Throughout this document, values are a machine-learned model's estimates of what the named functional would produce, not calculations or measurements. Some random noise has been added.

The ML-predicted HSE06 result for the pair binding energy (neutral charge states, negative if unbound) of substitutional Ta on the Si site with interstitial Pt as its nearest neighbour in Si (Fd-3m) is about 3.0 eV.
Modelling the W-on-Ge substitution next to the S_Ge substitutional defect in Ge with ML-predicted HSE06, one finds that the pair dissociation energy (energy needed to split the neutral pair into isolated neutral defects) is 1.9 eV.
Going by ML-predicted HSE06, the neutral-pair binding energy (positive when the pair is more stable than its separate neutral parts) for substitutional Na adjacent to a substitutional Hf atom in Ge (Fd-3m) should be about 2.40 eV.
The ML-predicted HSE06 prediction for the binding energy (cost of moving the two defects far apart, all species neutral) of Br substituting for Ge with interstitial Fe as its nearest neighbour in Ge (Fd-3m) is 2.30 eV.
Based on ML-predicted HSE06, the pair binding energy for a pair of adjacent defects in SiGe (F-43m) comprising Pt at a site normally held by Si and Ca substituting for Ge (remark: all defects neutral) is estimated at 1.48 eV.
ML-predicted HSE06 | the vacancy-dopant cluster BS2V in germanium | cluster binding energy (isolated neutral vacancy and dopants minus the neutral cluster) | about 4.6 eV
The pair stabilization energy (energy saved by combining two neutral defects into a neutral complex) for Sc on the Si sublattice paired with F at a site normally held by Si at nearest-neighbour distance in SiGe, ordered as zinc blende (the real alloy is random), according to ML-predicted HSE06, is about 2.0 eV.
[ML-predicted HSE06] The binding energy (neutral pair relative to its separate neutral parts, positive if bound) for Cr at a site normally held by Ge directly beside the Mn_Ge substitutional defect in germanium is 1.8 eV.
